Machine-learning estimates, not calculations

ML-HSE06 run on 4H-SiC, Mn on Si's site next to interstitial F finished: binding energy (positive if they attract) (Mn_Si(+1) + F_i(+1) → Mn_Si–F_i(+2)) = 0.61 eV
estimated HSE06 run on antiferrodistortive SrTiO3, Hf replacing a Ti atom next to a Sr vacancy finished: pair binding energy (Hf_Ti(0) + v_Sr(-2) → Hf_Ti–v_Sr(-2)) = -0.17 eV
estimated HSE06 run on rutile SnO2 (P42/mnm), Mg replacing a Sn atom beside Fe replacing a Sn atom finished: binding energy at E_F = the conduction band's bottom = 0.18 eV
ML-predicted HSE06 run on rutile GeO2, nearest-neighbor pair of magnesium on the germanium site and calcium in place of one germanium atom (remark: shallow levels aren't counted) finished: thermodynamic charge transition level (-3/-4) from the valence band = 2.69 eV
estimated HSE06 run on cubic BAs (F-43m), Zr_B-K_i pair (remark: shallow levels aren't counted) finished: charge transition level (+2/0) below the conduction band minimum = 0.15 eV
ML-estimated HSE06 run on HfO2 (Pca21), nearest-neighbor pair of interstitial hafnium and silicon on the hafnium site finished: binding energy in the neutral charge state = 2.36 eV
ML-HSE06 run on fluorite CaF2, single Mo atom replacing Ca adjacent to Al on the Ca sublattice finished: association energy for Al_Ca(-1) + Mo_Ca(-2) → Al_Ca–Mo_Ca(-3) = 0.64 eV
ML-HSE06 run on cubic GaAs, La on Ga's site next to Si on As's site finished: energy gain upon La_Ga(0) + Si_As(-1) → La_Ga–Si_As(-1) = -0.08 eV
estimated r2SCAN run on germanium, C on Ge moving with a neighbouring V_Ge in the -1 charge state finished: migration barrier = 2.25 eV
surrogate HSE06 run on c-Si, first-neighbour pair formed by the Cr interstitial and the Pt-on-Si substitution finished: pair binding energy (Pt_Si(-1) + Cr_i(+1) → Pt_Si–Cr_i(0)) = 1.33 eV
ML-predicted HSE06 run on wurtzite GaN, complex of substitutional Nb on the Ga sublattice and interstitial F finished: binding energy (attraction positive) for Nb_Ga(+1) + F_i(-1) → Nb_Ga–F_i(0) = 1 eV
estimated HSE06 run on HfZrO4 (Pc), extra, interstitial O atom beside a F interstitial, an ordered alloy finished: binding energy (positive if they attract) (F_i(0) + O_i(+1) → F_i–O_i(+1)) = 0.97 eV
estimated HSE06 run on zinc-blende GaP (F-43m), interstitial Be and Sn substituting for Ga on neighbouring sites finished: binding energy of the complex formed via Sn_Ga(+1) + Be_i(+2) → Sn_Ga–Be_i(+3) = -0.89 eV
ML-HSE06 run on MgO (Fm-3m), arsenic substituting for magnesium next to fluorine replacing an oxygen atom finished: binding energy, neutral complex from neutral partners = 2.93 eV
estimated HSE06 run on 2H-WSe2 (P63/mmc), nearest-neighbour configuration of one P atom in place of a host Se atom and In on the W sublattice finished: defect-pair binding energy for In_W(0) + P_Se(-1) → In_W–P_Se(-1) = 0.25 eV
surrogate HSE06 run on hafnon, HfSiO4, Y on the Hf sublattice in the first coordination shell of the As_Hf substitutional defect finished: binding energy (positive if they attract) (As_Hf(-1) + Y_Hf(-1) → As_Hf–Y_Hf(-2)) = -0.15 eV
ML-estimated HSE06 run on wurtzite AlN (P63mc), single Hf atom replacing Al immediately neighbouring one C atom in place of a host Al atom (remark: shallow levels aren't counted) finished: transition level above valence band (0/-2) = 4.55 eV
ML-estimated HSE06 run on zinc-blende AlAs, Cu(i) carrying total charge 0 finished: hopping barrier for long-range diffusion = 0.39 eV
ML-predicted HSE06 run on α-Al2O3, P on O's site next to W on Al's site finished: binding energy for P_O(-1) + W_Al(-1) → P_O–W_Al(-2) = 0.76 eV
ML-estimated HSE06 run on rutile TiO2 (P42/mnm), O on Ti's site next to Zr on Ti's site finished: binding energy with the Fermi level at mid-gap = 0.19 eV
ML-predicted HSE06 run on β-Ga2O3 (C2/m), O substituting for Ga immediately neighbouring S on the O sublattice (remark: shallow levels aren't counted) finished: ε(0/-1) above the valence band maximum = 2.94 eV
estimated HSE06 run on alpha-SnO (P4/nmm), one N atom in place of a host O atom in the first coordination shell of an extra F atom between lattice sites (remark: shallow levels aren't counted) finished: transition level above valence band (0/-2) = 0.58 eV
estimated HSE06 run on zinc-blende InP (F-43m), missing P atom beside La on the In site (remark: shallow levels aren't counted) finished: ε(+3/+1) − E_V = 0.17 eV
ML-predicted r2SCAN run on ZnSe (F-43m), Ta migration by the interstitial mechanism, zinc-blende, charge +3 finished: hopping barrier for long-range diffusion = 1.34 eV
ML-HSE06 run on MoS2 (P63/mmc), mobile interstitial Re carrying total charge +1, bulk 2H finished: migration barrier = 1.4 eV
estimated r2SCAN run on GaSb, mobile interstitial Mn with charge +3, zinc-blende finished: migration barrier = 0.81 eV
ML-predicted HSE06 run on C (Fd-3m), Na in place of one C atom paired with Ti substituting for C (remark: shallow levels aren't counted) finished: +1/0 ionization level above the VBM = 1.18 eV
ML-estimated HSE06 run on quartz (SiO2) (P3221), Mg at a Si site beside Ag in place of one Si atom (remark: shallow levels aren't counted) finished: -2/-3 level relative to the VBM = 4.61 eV
estimated r2SCAN run on Y2O3, Mn_i^0, bixbyite finished: migration barrier = 0.72 eV
surrogate HSE06 run on bixbyite Sc2O3, nearest-neighbour pair of a single Te atom replacing O and one Hf atom in place of a host Sc atom finished: association energy for Hf_Sc(+1) + Te_O(+2) → Hf_Sc–Te_O(+3) = -0.34 eV
ML-estimated HSE06 run on zircon-type ZrSiO4, single C atom replacing O with Ge on the Si sublattice as its nearest neighbour finished: energy gain upon C_O(+6) + Ge_Si(0) → C_O–Ge_Si(+6) = 0.31 eV
surrogate HSE06 run on bixbyite In2O3, nearest-neighbor pair of an extra, interstitial F atom and a Be_i interstitial finished: pair binding energy (Be_i(+2) + F_i(0) → Be_i–F_i(+2)) = 0.34 eV